ML-r²SCAN+rVV10 predicts that Al4SnSe7 [Pc] has a band-gap shift per unit pressure of 6 meV/GPa.
ML-DFT-r2SCAN predicts that potassium permanganate [C2/c] has a band-gap shift per unit pressure of -46 meV/GPa.
ML-r²SCAN+rVV10 gives C14H18Br2I2N2 [P-1] a band-gap shift per unit pressure of -48 meV/GPa.
ML-DFT-r2SCAN gives NaEuP4O12 [P2_1] a band-gap shift per unit pressure of 35 meV/GPa.
ML-r²SCAN+rVV10 predicts that LaInSe2 [Cm] has a band-gap shift per unit pressure of -75 meV/GPa.
ML-DFT-r2SCAN gives Ba3CaGe2 [Ibam] a band-gap shift per unit pressure of -108 meV/GPa.
ML-DFT-r2SCAN gives Bi16Sn15MoO56 [P-1] a band-gap shift per unit pressure of 6 meV/GPa.
ML-r²SCAN+rVV10 gives Ca2Mg3Te4S [P3m1] a band-gap shift per unit pressure of -42 meV/GPa.
ML-r²SCAN+U predicts that tavorite lithium manganese hydroxyphosphate has a band-gap shift per unit pressure of 5 meV/GPa.
ML-DFT-r2SCAN predicts that Gd9In15Bi4O42 [P21] has a band-gap shift per unit pressure of 13 meV/GPa.
ML-r²SCAN+rVV10 predicts that P21H44TcN3Si2 [P1] has a band-gap shift per unit pressure of -28 meV/GPa.
ML-DFT-r2SCAN gives KAg3S2 [C2/m] a band-gap shift per unit pressure of 9 meV/GPa.
ML-DFT-r2SCAN gives strontium peroxide [Immm] a band-gap shift per unit pressure of 12 meV/GPa.
ML-r²SCAN+rVV10 gives BaInAlSe4 [P4/nbm] a band-gap shift per unit pressure of 8 meV/GPa.
ML-r²SCAN+rVV10 gives SrGdCuTe2Se [Cmcm] a band-gap shift per unit pressure of -48 meV/GPa.
ML-DFT-r2SCAN predicts that VON [P2_1/c] has a band-gap shift per unit pressure of -7 meV/GPa.